Estimates from a network trained on simulations for possibly hypothetical materials (not calculations):

With ML-r2SCAN, we obtain for Ba2Pd4MgGa3 [P-4m2] a lowest plasmon excitation energy of 10.8 eV.
With ML-r2SCAN, we obtain for Ti2PtCu2MnZn2 [P-4m2] a lowest plasmon excitation energy of 14.1 eV.